Zr3Ni3As4 in I-43d was studied in ML-r²SCAN+rVV10 (remark: without LO-TO splitting), where its maximum zone-center phonon frequency (no LO-TO splitting) equals 293 cm⁻¹.